Approximate values: calculated results with some random noise added.

In approximate r²SCAN+rVV10 with HSE06 band edges, the ΔE_c (MoSi2N4 relative to In2Se3-oct) associated with a MoSi2N4/In2Se3-oct heterobilayer is about 1.6 eV.
According to approximate r²SCAN+rVV10 with HSE06 band edges, the ΔE_c (Mo0.75W0.25S2 relative to WTe2) for Mo0.75W0.25S2 on WTe2 equals about -0.53 eV.
With the approximate r²SCAN+rVV10 with HSE06 band edges functional, the ΔE_c (ZrSeS relative to PtTeS) for a ZrSeS/PtTeS heterobilayer works out to about 0.2 eV.
For a Sb2Te3/MgPSe3 heterobilayer, the ΔE_c (Sb2Te3 relative to MgPSe3) expected from approximate r²SCAN+rVV10 with HSE06 band edges is -0.89 eV.
Modelling PtSe2 on InSe with approximate r²SCAN+rVV10 with HSE06 band edges, one finds that the ΔE_c (PtSe2 relative to InSe) is about -0.3 eV.
For the ΔE_c (BiTeI relative to MoSe2) for a BiTeI/MoSe2 heterobilayer, the approximate r²SCAN+rVV10 with HSE06 band edges value is about -1.0 eV.
For a PtSe2/ZrNI heterobilayer, we find the approximate r²SCAN+rVV10 with HSE06 band edges ΔE_c (PtSe2 relative to ZrNI) to be 0.02 eV.
Approximate r²SCAN+rVV10 with HSE06 band edges ΔE_c (HfSeS relative to InSe) for a HfSeS/InSe heterobilayer: about -0.5 eV.
The approximate r²SCAN+rVV10 with HSE06 band edges prediction for the ΔE_c (LaOCl relative to PtTe2) of a LaOCl/PtTe2 heterobilayer is 1.5 eV.
The ΔE_c (GaS relative to BiBrTe) obtained with approximate r²SCAN+rVV10 with HSE06 band edges for GaS on BiBrTe is about 0.73 eV.
Checked the approximate r²SCAN+rVV10 with HSE06 band edges ΔE_c (WSSe relative to PtSe2) for a WSSe/PtSe2 heterobilayer and got about 0.5 eV.
In the approximate r²SCAN+rVV10 with HSE06 band edges description of WTe2 on TiNBr (remark: unreliable, as it has next to no gap), the ΔE_c (WTe2 relative to TiNBr) is 0.64 eV.
Next is a BiBrTe/BiOBr heterobilayer, where approximate r²SCAN+rVV10 with HSE06 band edges puts the ΔE_c (BiBrTe relative to BiOBr) at about 0.32 eV.
The predicted ΔE_c (ZrNBr relative to phosphorene) for ZrNBr on phosphorene, using approximate r²SCAN+rVV10 with HSE06 band edges, is about -0.6 eV.
